Predictions of a model fitted to DFT for known or invented materials (not simulated directly)

ML-r2SCAN+rVV10 run on Ti-Nb-Ta-O glass (cation ratio Ti:Nb:Ta = 86:10:4) (remark: a learned potential made the glass) finished: formation energy E_f = -3.2 eV atom⁻¹
ML-r2SCAN meta-GGA run on Na2InGaTe4 (space group P21), temperature: 300 finished: mean κ_lat at 300 K with no phonon–isotope scattering (r2SCAN phonon BTE) = 0.5 W/m·K
ML-r2SCAN+U run on PbNi(SO4)2 (space group C2/m) finished: average electron effective mass = 10 m₀
ML-r2SCAN+rVV10 with HSE06 band edges run on hexagonal perovskite Ba5Ta4O15 (0001)/wurtz-stannite AgCd2GaS4 (110) heterojunction finished: valence band discontinuity ΔEv (positive if higher in Ba5Ta4O15) = -1.0 eV
ML-r2SCAN meta-GGA run on Sc5Rh4Pt (space group P4/mmm) finished: E_form = -1.1 eV atom⁻¹
ML-r2SCAN meta-GGA run on Zr2SiSb3 (space group P21/m), (001) surface finished: specific surface energy = 0.8 J m-2
ML-r2SCAN meta-GGA run on Cd2Si2AsP3 (space group C2) finished: E_form = -0.3 eV atom⁻¹
ML-HSE06 hybrid DFT run on SrMgSbF (space group P4/nmm), strontium-site lanthanum (remark: further charges may be stable) finished: (1+/0) charge transition level above the VBM = 1.6 eV
ML-r2SCAN+rVV10 run on B-H-Ta glass (44 at.% H and 5 at.% Ta, balance B, density 1.439 g/cm³) (remark: a learned potential made the glass) finished: formation energy E_f = 0.0 eV atom⁻¹
ML-HSE06 hybrid DFT run on (001) Ba3Ho2O6 surface (space group I4/mmm), from the bulk band edges (remark: 4f levels left out) finished: ionization potential (IP) = 5.1 eV
ML-HSE06 hybrid DFT run on Lu4In4GaAl7O24 (space group I4_1/a) (remark: without LO-TO splitting) finished: maximum zone-center phonon frequency (no LO-TO splitting) = 830 cm^-1
ML-r2SCAN+D3 run on amorphous As59Si9Se18S14 (remark: a learned potential made the glass) finished: energy of formation = -0.1 eV atom⁻¹